Crystal & Theory & Remark & Effective work function [eV] \\
\hline
largely disordered W3Ca on amorphous HfO2 with 2 O/nm² between them & ML-r2SCAN meta-GGA & a learned potential made the glass; this method failed a lab check & 3.53 \\
crystalline ZnWC2 on amorphous HfO2 & ML-r2SCAN meta-GGA & a learned potential made the glass; this method failed a lab check & 4.43 \\